Estimates only: a machine-learned model predicted what each named method would give, and no value below is a calculation or measurement. Some random noise has been added.

ML-HSE06 predicts the pairing energy (isolated neutral defects minus neutral pair, positive if bound) for the nearest-neighbour pair of the Fe interstitial and one C atom in an interstitial position in germanium to be about 2.3 eV.
This section concerns fluorite CeO2 with As occupying one O site sitting right next to Ru on the Ce sublattice, whose binding energy (energy released when two neutral defects form a neutral pair) in ML-HSE06 is 3.5 eV.
The ML-HSE06 value of the pair binding energy (neutral charge states, negative if unbound) for a vacancy left by a missing Si atom and the Al_Ge substitutional defect side by side in SiGe, ordered as zinc blende (the real alloy is random) is about 1.27 eV.
Using ML-r2SCAN, we find that the separation energy per unit area (after relaxation, impurity kept on the side that minimizes the energy) for a layer of Pb(111) on a substrate of Al-ended 211 MAX-type Ti2AlC(0001) with a sheet density of 4.1e14 Si atoms per cm² sandwiched between them (remark: not checked against measurements) is 0.68 J/m².
The ML-r2SCAN+rVV10 prediction for the work of separation (relaxed, with the impurity staying on whichever surface gives the lower energy) of rutile-type RuO2(101) coated with Ru(0001), with 8.2 atoms of Cr per square nanometre at the boundary (remark: this method has passed no lab check, and failed one on pairs that react) is about 3.4 J/m².
The ML-HSE06 prediction for the interstitial detachment energy (cost of moving the added interstitial far from the cluster, all species neutral) of the complex formed when a single F interstitial joins the Bi3V complex in Si is 2.6 eV.
For a layer of TiN(001) on a substrate of rutile-type OsO2(110) with O impurities at 7.5e14 cm⁻² sandwiched between them (remark: this method has passed no lab check, and failed one on pairs that react), we find the ML-r2SCAN+rVV10 work of separation (relaxed, with the impurity staying on whichever surface gives the lower energy) to be about 3.0 J/m2.
Checked the ML-r2SCAN segregation energy (best interface site versus semiconductor bulk, negative values favour pile-up) for substitutional Bi located at the Ge(110)/Hf (hcp) boundary (remark: an idealized interface) and got about -0.98 eV.
The relaxed work of separation (cost per unit area of detaching the film, with the impurity on the more favourable face) for Pd(001) deposited over a sheet density of 1.2e15 C atoms per cm² on RuO2(101) (rutile structure) (remark: not checked against measurements), according to ML-r2SCAN, is about 1.8 J/m².
Checked the ML-HSE06 neutral binding energy (referenced to the two isolated neutral defects, positive if pairing is favoured) for a defect pair in Ge with a single As atom replacing Ge next to interstitial Mn and got about 1.0 eV.
Method: ML-HSE06; property: pair binding energy (neutral charge states, negative if unbound); structure: Pt substituting for Ge immediately neighbouring B on the Ge sublattice in SiGe; value: about 0.0 eV.
For the neutral complex binding energy for the nearest-neighbour pair of substitutional Sb on the O site and Pd occupying one Ti site in tetragonal SrTiO3, the ML-HSE06 value is 2.2 eV.
ML-r2SCAN+rVV10 | Sn(100) on rock salt-type ZrN(001) with 2.9e14 Ti atoms per square centimetre trapped beneath the film (remark: this method has passed no lab check, and failed one on pairs that react) | work of separation | about 1.91 J/m²
ML-r2SCAN interfacial work of separation for a layer of Sn(100) on a substrate of Fe2P-type Pd2Si(10-11) with 5.5 B atoms per square nanometre sandwiched between them (remark: not checked against measurements): 0.80 J/m².
In ML-HSE06, the pair binding strength (energy by which the neutral pair lies below its separate neutral constituents) associated with a defect pair in silicon with an interstitial Sc atom next to an extra Cu atom between lattice sites is 0.59 eV.
Entry for Co(0001) on La2SiO5(100) (X1 oxyorthosilicate structure) with Ti at an areal density of 1.9 nm^-2 trapped beneath the film (remark: not checked against measurements): ML-r2SCAN relaxed work of separation = about 1.8 J/m².
